ML estimates for materials that may not exist.

| crystal | method | remark | result |
|---|---|---|---|
| Al$_{0.625}$Ga$_{0.375}$As$_{0.25}$Sb$_{0.75}$/In$_{0.3125}$Al$_{0.125}$Ga$_{0.5625}$As$_{0.9375}$P$_{0.0625}$ heterojunction, strained to In$_{0.375}$Al$_{0.625}$As (001) | ML-HSE06 + spin-orbit coupling | this method failed a lab check | valence band offset of Al$_{0.625}$Ga$_{0.375}$As$_{0.25}$Sb$_{0.75}$ with respect to In$_{0.3125}$Al$_{0.125}$Ga$_{0.5625}$As$_{0.9375}$P$_{0.0625}$ 0.53 eV |
| tetragonal MoO$_{2}$(100) grown on trigonal CaSb$_{2}$O$_{6}$(10$\bar{1}$2) | ML-r2SCAN+rVV10 | this method failed a lab check | separation work 1.10 J/m2 |